Sc2CoAlC [P4/mmm, #123] | ML-DFT (r2SCAN) | longitudinal sound speed: 7.45 km/s
ThH2Se [R3m, #160] | ML-r2SCAN shifted to the HSE06 gap | refractive index at 589 nm (across c): 3.00